Values estimated by a neural network for materials that may not exist (not first-principles results):

crystal  theory  remark  result
amorphous Sb36Sn23Te29S12  ML-r²SCAN+rVV10  a learned potential made the glass  formation energy -0.1 eV/atom
pyrochlore dysprosium titanate  ML-r2SCAN meta-GGA  -  static dielectric constant 175
Ga2O3(100) (C2/m) covered by Si3N4(10-10) (P6_3/m)  ML-r²SCAN+rVV10  this method failed a lab check  work of separation 1.8 J/m²
amorphous Hf54Zr21Ta17Y8 oxide  ML-r2SCAN meta-GGA  a learned potential made the glass  static dielectric constant 20